Neural-network predictions (not first-principles results).

When Dy<sub>2</sub>MnPtO<sub>6</sub> [P2<sub>1</sub>/c, #14] (T/K = 300) is calculated with ML-r2SCAN+U, the isotopically pure lattice thermal conductivity is 5 W/(m·K).
When Ba<sub>2</sub>In<sub>4</sub>FeCu<sub>2</sub>Rh [Cm, #8] is calculated with ML-r²SCAN, the B<sub>0</sub> is 53 GPa.
When a-ZrO<sub>2</sub>-PbO-Ta<sub>2</sub>O<sub>5</sub>-La<sub>2</sub>O<sub>3</sub> (34 mol% PbO, 15.7 mol% Ta<sub>2</sub>O<sub>5</sub> and 10.1 mol% La<sub>2</sub>O<sub>3</sub>, balance ZrO<sub>2</sub>) is calculated with ML-r2SCAN+rVV10 (remark: a learned potential made the glass), the volumetric mass density is 7.1 g cm⁻³.
When the protactinium–selenium anti-site defect pair in Pa<sub>4</sub>Se<sub>3</sub> [R-3m, #166] (charge: 0) is calculated with ML-r2SCAN+rVV10, the total energy change on exchanging the positions of two nearby atoms is 3.0 eV.